Crystal, Symmetry, Functional, Total (electronic + ionic) dielectric constant
GaNaSbPO7, Cm, ML-HSE06 hybrid DFT, 9.8
Al2HfS5, I41/amd, ML-r2SCAN and r2SCAN+rVV10, 13.9
GdRa2SbO6, P-4m2, ML-r2SCAN meta-GGA, 21.3
CsBaCO3F, P-62m, ML-r2SCAN meta-GGA, 7.8